Estimated by a model fitted to DFT

Pbcn W2C(010) on Fm-3m Cu(110) by ML-estimated r2SCAN+rVV10 => work of separation 3.71 J/m²
Fm-3m LiI(100) on R-3m KSmS2(10-14) by ML-estimated r2SCAN+rVV10 => work of separation 0.57 J/m²
Y4C5(110) [Pbam]/TiAl(101) [P4/mmm] interface by ML-estimated r2SCAN+rVV10 => work of separation 2.53 J/m²
zinc blende-type SiC(110)–Os(0001) interface by ML-estimated r2SCAN+rVV10 (remark: this method failed its lab check) => work of separation 4.11 J/m²
Au(111) [Fm-3m]/BaAg5(0001) [P6/mmm] interface by ML-estimated r2SCAN+rVV10 => work of separation 2.23 J/m²
Ca(111) [Fm-3m]/VNi3(001) [I4/mmm] interface by ML-estimated r2SCAN+rVV10 => work of separation 2.5 J/m²
Fm-3m Cu(111) on P42/mnm CrO2(101) by ML-estimated r2SCAN+rVV10 => work of separation 1.99 J/m²
Fd-3m TiW(100) [bcc (100)] on P63/mmc Re(0001) by ML-estimated r2SCAN+rVV10 => work of separation 4.87 J/m²
Pd(100) [Fm-3m]/Sr2Nb2O7(010) [Cmc2_1] interface by ML-estimated r2SCAN+rVV10 (remark: this method failed a lab check: work of separation) => work of separation 0.83 J/m²
Fd-3m ZnAl2S4(110) on P42/mnm SnO2(110) by ML-estimated r2SCAN+rVV10 => work of separation 0.87 J/m²
HfB2(0001) [P6/mmm]/GaF3(01-12) [R-3c] interface by ML-estimated r2SCAN+rVV10 (remark: this method failed a lab check: work of separation) => work of separation 2.91 J/m²
W2B(211) [I4/mcm]/LaOF(001) [P4/nmm] interface by ML-estimated r2SCAN+rVV10 (remark: this method failed a lab check: work of separation) => work of separation 1.34 J/m²
Y2Si2O7(111)–Cd(0001) interface by ML-estimated r2SCAN+rVV10 (remark: this method failed a lab check: a work of adhesion's change between two substrates) => work of separation 0.55 J/m²
Ama2 Sr2GeSe4(010) on I-42d CuGaTe2(110) by ML-estimated r2SCAN+rVV10 => work of separation 0.65 J/m²
NiSb2(010) [Pnnm]/ScB12(110) [Fm-3m] interface by ML-estimated r2SCAN+rVV10 => work of separation 2.11 J/m²
Rh(111) [Fm-3m]/Mo3Si(100) [Pm-3n] interface by ML-estimated r2SCAN+rVV10 => work of separation 4.96 J/m²
Ti2GaN(0001) [P6_3/mmc]/Al(100) [Fm-3m] interface by ML-estimated r2SCAN+rVV10 => work of separation 4.11 J/m²
Nb5Te4(110) [I4/m]/SnO2(101) [P4_2/mnm] interface by ML-estimated r2SCAN+rVV10 (remark: this method failed a lab check: work of separation) => work of separation 1.24 J/m²
Sn-ended CaSnO3(010)–V(110) interface by ML-estimated r2SCAN+rVV10 (remark: this method failed a lab check: a work of adhesion's change between two substrates) => work of separation 4.72 J/m²
Ga2O3(0001) [R-3c]/Sm2O2S(0001) [P-3m1] interface by ML-estimated r2SCAN+rVV10 => work of separation 1.34 J/m²
Mo5Si3(110) [I4/mcm]/SrPd5(0001) [P6/mmm] interface by ML-estimated r2SCAN+rVV10 => work of separation 4.16 J/m²
Ce(111) on NbC(110) (rock salt structure) by ML-estimated r2SCAN+rVV10 (remark: this method has passed no lab check, and failed one on pairs that react) => work of separation 4.13 J/m²
BeSiN2(010) [Pna2_1]/Ge2ON2(010) [Cmc2_1] interface by ML-estimated r2SCAN+rVV10 => work of separation 3.95 J/m²
P213 PdGa(111) on P63/mmc Tm(0001) by ML-estimated r2SCAN+rVV10 => work of separation 3.76 J/m²